Estimates for ideal, clean interfaces

| formula | method | remark | work of separation [J/m²] |
|---|---|---|---|
| monoclinic Zn2V2O7 (110) covered by monoclinic Ni3Sn4 (100) | ML-predicted r2SCAN+rVV10 | this method failed a lab check: work of separation | 1.2 |
| inverse perovskite K3AuO (100) covered by hexagonal Ta4AlC3 (0001) | ML-predicted r2SCAN+rVV10 | this method failed a lab check: work of separation | 1.3 |
| Pnma Ni2Si(101) on I-42d CuPN2(100) | ML-predicted r2SCAN+rVV10 | this method failed a lab check: work of separation | 3 |
| cubic YZn (111) covered by CrSi2-type NbGe2 (0001) | ML-predicted r2SCAN+rVV10 | - | 2.8 |
| cubic NiAl (110) covered by 3C-Ag (100) | ML-predicted r2SCAN+rVV10 | - | 2.4 |
| Pm-3m K3OI(110) on P4/mmm TlAlF4(001) | ML-predicted r2SCAN+rVV10 | - | 0.6 |
| ε-GaSe (0001) covered by orthorhombic Ru4Si3 (001) | ML-predicted r2SCAN+rVV10 | this method failed a lab check: work of separation | 0.7 |
| orthorhombic RuSb2 (010) covered by hexagonal LaCu2 (10-11) | ML-predicted r2SCAN+rVV10 | this method failed a lab check: work of separation | 1.9 |
| Pm-3m TmAu(100) on Pm-3m K3OI(100) | ML-predicted r2SCAN+rVV10 | this method failed a lab check: work of separation | 1.3 |
| orthorhombic Na2PtO2 (001) covered by hexagonal MgB2 (10-11) | ML-predicted r2SCAN+rVV10 | this method failed a lab check: work of separation | 1.3 |
| InSe (0001) [P63/mmc] covered by tetragonal Sn (110) | ML-predicted r2SCAN+rVV10 | this method failed a lab check: work of separation | 0.3 |
| Pm-3m ScPd3(110) on P41212 SiO2(100) | ML-predicted r2SCAN+rVV10 | this method failed a lab check: work of separation | 2.6 |
| orthorhombic BaSiN2 (010) covered by Cu3Au-type VIr3 (100) | ML-predicted r2SCAN+rVV10 | this method failed a lab check: work of separation | 0.9 |
| rhombohedral CuGaO2 (01-12) covered by wolframite-type ZnWO4 (010) | ML-predicted r2SCAN+rVV10 | - | 0.6 |
| monoclinic LuNbO4 (22-1) covered by tetragonal Ni2B (101) | ML-predicted r2SCAN+rVV10 | this method failed a lab check: work of separation | 1.4 |
| cubic Y2O3 (110) covered by body-centered cubic W (110) | ML-predicted r2SCAN+rVV10 | this method failed a lab check: work of separation | 1.6 |